According to ML-r2SCAN with HSE06 band edges, the GaN (0001)–Hf interface (remark: this method failed a lab check) has an electron barrier of 1.2 eV. According to ML-r2SCAN with HSE06 band edges, the β-Ga<sub>2</sub>O<sub>3</sub> (001)–ErPt<sub>2</sub> interface (remark: this method failed a lab check; 4f levels left out) has an electron barrier of 0.1 eV. According to ML-r2SCAN with HSE06 band edges, Nb on β-Ga2O3(100) (remark: this method failed a lab check) has an electron barrier of 0.2 eV. At the ML-r2SCAN+rVV10 level, a film of rhombohedral CaPdF<sub>6</sub> (11-20) on hexagonal MoSe<sub>2</sub> (0001) (remark: this method failed a lab check) shows a work of separation of 0.3 J/m². At the ML-r2SCAN+rVV10 with HSE06 band edges level, the AlF<sub>3</sub> (01−12)/Sn (100) interface shows an electron barrier of 1.6 eV. At the ML-PBEsol level, VW<sub>2</sub>Cr<sub>3</sub> in Pm shows a shear modulus of 120 GPa. At the ML-r2SCAN+rVV10 level, amorphous Se<sub>61</sub>As<sub>22</sub>Si<sub>17</sub> (remark: a learned potential made the glass) shows a density of 3.8 g/cm³. According to ML-r2SCAN, YHf<sub>4</sub>N<sub>5</sub> (123) in I4/m has a work function of 1.9 eV. At the ML-r2SCAN level, the (010) surface of CaPdPtGa5 in Imm2 shows a work function of 4.2 eV. According to ML-r2SCAN+rVV10 with HSE06 band edges, tetragonal Sr<sub>4</sub>P<sub>2</sub>O (001) contacted by hexagonal PdTe (0001), coincidence cell 3 (remark: this method failed a lab check) has an electron barrier of 1.1 eV. According to ML-r2SCAN, LaCr<sub>4</sub>Al<sub>8</sub> in I4/mmm has a predicted band gap of 0.0 eV. According to ML-r2SCAN+rVV10, antiperovskite Y<sub>3</sub>CSn (210) has a surface energy of 1.6 J/m2. At the ML-r2SCAN+rVV10 level, RbAgFeS<sub>3</sub> in C2/m shows a predicted band gap of 0.3 eV. According to ML-r2SCAN, Rb<sub>3</sub>MnO<sub>4</sub> in C2 has a static permittivity of 8. At the ML-HSE06 level, amorphous Se<sub>74</sub>As<sub>15</sub>Te<sub>11</sub> (remark: a learned potential made the glass) shows a predicted gap without tail states of 1.9 eV. According to ML-r2SCAN, Zr<sub>2</sub>Mn<sub>9</sub>GaSi<sub>2</sub>B<sub>2</sub> in Pbam has a predicted band gap of 0.0 eV. At the ML-r2SCAN+rVV10 level, the Li<sub>2</sub>CO<sub>3</sub> (001)/Re (0001) interface (remark: this method failed a lab check) shows a work of separation of 0.5 J/m². At the ML-r2SCAN+rVV10 level, Ga2NpF6 in P63/mmc shows an energy of formation of -3.0 eV/atom. At the ML-r2SCAN+U level, Sr<sub>3</sub>SiVO<sub>7</sub> in I4mm shows an energy of formation of -3.2 eV/atom. At the ML-r2SCAN level, HfMo<sub>8</sub>N<sub>11</sub> in Cmmm shows a predicted band gap of 0.0 eV. At the ML-r2SCAN level, NaLi2In3Pt3O12 in P1 shows a hole mass of 4 m_e. At the ML-HSE06 level, C6H18Br4P2Si in P21/c shows a predicted band gap of 4.7 eV. At the ML-r2SCAN level, the N-terminated diamond (001)–Ir<sub>2</sub>Si interface shows an interface energy of 3.5 J/m². According to ML-r2SCAN, Si and Ti on each other's sites in Ti<sub>5</sub>Si<sub>3</sub>P in P6<sub>3</sub>/mcm (charge: 0) has an energy to exchange two nearby atoms of 4.2 eV. At the ML-r2SCAN level, the F-terminated diamond (110)–Ti<sub>2</sub>AlN interface shows an interface energy of -4.8 J/m². According to ML-r2SCAN, La<sub>2</sub>Zr<sub>6</sub>CuSi<sub>12</sub>Ni<sub>5</sub> in Pm has a plasma frequency of 2.6 eV. At the ML-r2SCAN level, a crystalline NbAlC<sub>2</sub> electrode on a-Al<sub>2</sub>O<sub>3</sub> (remark: a learned potential made the glass) shows a unrelaxed work of separation of 2.4 J/m². According to ML-r2SCAN, Sr4In2S5 in R-3m (at 300 K) has an isotopically pure lattice thermal conductivity of 2.0 W/(m K). At the ML-r2SCAN level, Cu<sub>6</sub>SnGe in Pmm2 shows a bulk modulus of 134 GPa. According to ML-r2SCAN+rVV10, ML MoTe<sub>2</sub> in contact with Pd (100) has a unrelaxed work of separation of 1.7 J/m². At the ML-r2SCAN level, amorphous Co75Zr9B3Cr13 (remark: a learned potential made the glass; the modulus is about 15% above a fully relaxed glass's) shows a Young's modulus of 141 GPa. At the ML-r2SCAN+rVV10 level, SbTeCl in P3m1 shows a mean electron mass of 0.26 m_e.